Compound	Symmetry	Theory	Result
Au₆LuO₁₂Pr	P2₁/m, No. 11	ML-r2SCAN+rVV10	shear modulus of elasticity 42.5 GPa
Ag₂GeMn₃O₂₄P₆	P1, No. 1	ML-r2SCAN+U	shear modulus of elasticity 41.4 GPa
SmTiO2N	Pc	ML-r²SCAN	electron effective mass m* 1.19 m₀
YCo6Mg6	Immm	ML-r²SCAN	bulk modulus B_0 84 GPa